crystal & symmetry & theory & conduction spin splitting [meV] \\
\hline
AmAlO3 & Pnma & ML-r²SCAN with spin–orbit coupling & 0.0 \\